Machine-learning estimates, not calculations

Crystal	Space group	Case	Method	Remark	Result
bixbyite Y2O3	-	nearest-neighbor pair of a Lu_Y substitution and substitutional Ca on the Y sublattice	estimated HSE06	shallow levels aren't counted	energy of the +1/0 transition above the valence band top 0.55 eV
anatase TiO2	-	S_O substitutional defect paired with the Fe interstitial at nearest-neighbour distance	ML-predicted HSE06	shallow levels aren't counted	transition level above valence band (+6/+4) 1.8 eV
α-Al2O3	-	Ga-on-Al substitution as a nearest neighbour of a single Cu atom replacing Al	ML-HSE06	shallow levels aren't counted	thermodynamic charge transition level (-1/-2) from the valence band 3.95 eV
wurtzite ZnO	P63mc	nearest-neighbour configuration of one Ge atom in place of a host Zn atom and I at a site normally held by O	estimated HSE06	shallow levels aren't counted	energy of the +3/+1 transition above the valence band top 1.72 eV
HfZrO4	Pc	single K interstitial and La at a site normally held by Hf on neighbouring sites, an ordered alloy	ML-predicted HSE06	shallow levels aren't counted	(+2/+1) level measured from the valence band maximum 0.51 eV
bixbyite In2O3	-	1NN complex of the Ti-on-In substitution with interstitial Fe	surrogate HSE06	shallow levels aren't counted	position of the +3/+2 level above the VBM 1.67 eV
α-quartz SiO2	-	nearest-neighbor pair of a Li interstitial and an extra, interstitial Li atom	ML-HSE06	shallow levels aren't counted	E(+2/0) − E_VBM 4.97 eV
4H-SiC	-	S atom occupying a Si site next to a F_i interstitial	ML-estimated HSE06	shallow levels aren't counted	transition level above valence band (+1/0) 2.35 eV
fluorite CaF2	-	substitutional nitrogen on the fluorine sublattice next to the calcium vacancy	ML-HSE06	shallow levels aren't counted	E(+3/+2) − E_VBM 1.29 eV
monoclinic HfO2	-	H interstitial next to Ti on the Hf sublattice	ML-predicted HSE06	shallow levels aren't counted	(0/-2) level measured from the valence band maximum 4.39 eV
wurtzite GaN	P63mc	Zr in place of one Ga atom beside Nb replacing a Ga atom	ML-HSE06	shallow levels aren't counted	E(+2/+1) − E_VBM 2.12 eV
monoclinic ZrO2	P21/c	Si on Zr's site next to W on Zr's site	ML-predicted HSE06	shallow levels aren't counted	thermodynamic 0/-1 level above the valence band 4.74 eV
cubic Sc2O3	-	nearest-neighbor pair of a cobalt atom at an interstitial site and manganese replacing a scandium atom	ML-predicted HSE06	shallow levels aren't counted	transition level for 0/-1 relative to the VBM 4.17 eV
silicon	-	substitutional Pd on the Si sublattice beside B in place of one Si atom	ML-estimated HSE06	shallow levels aren't counted	location of ε(0/-1) above the valence band edge 0.7 eV
β-Si3N4	-	Ba on Si's site next to C on Si's site	ML-predicted HSE06	shallow levels aren't counted	transition level above valence band (-2/-4) 5.04 eV
wurtzite AlN	P63mc	As_N substitution paired with an extra, interstitial Cl atom	ML-estimated HSE06	shallow levels aren't counted	transition level above valence band (+3/+2) 0.37 eV
bromellite (BeO)	-	F at a site normally held by O adjacent to Mg occupying one Be site	ML-estimated HSE06	shallow levels aren't counted	(+1/-1) level measured from the valence band maximum 7.19 eV
β-Ga2O3	-	lithium at a gallium site paired with interstitial gallium	estimated HSE06	shallow levels aren't counted	+3/+2 level relative to the VBM 0.27 eV
zinc-blende GaAs	-	complex of Li at a site normally held by Ga and a single Sn atom replacing Ga at nearest-neighbour separation	ML-predicted HSE06	shallow levels aren't counted	0/-1 level, VBM-referenced 0.05 eV
alpha-quartz GeO2	-	first-neighbour pair formed by Fe at a site normally held by Ge and a single Al atom replacing Ge	surrogate HSE06	shallow levels aren't counted	0/-1 thermodynamic level (from VBM) 2.06 eV
rhombohedral LaAlO3	R-3c, no. 167	complex of the vanadium interstitial and substitutional Re on the La site	estimated hybrid DFT (HSE06)	shallow levels aren't counted	(3+/2+) thermodynamic transition level above the valence band edge 2.83 eV
BN	F-43m	complex of a Zn atom occupying a B site and a H atom at an interstitial site	estimated HSE06	shallow levels aren't counted	transition level for 0/-2 relative to the VBM 5 eV
tetragonal SrTiO3	-	Y at a site normally held by Sr with substitutional Al on the Ti site as its nearest neighbour	estimated HSE06	shallow levels aren't counted	+2/0 thermodynamic level (from VBM) 0.37 eV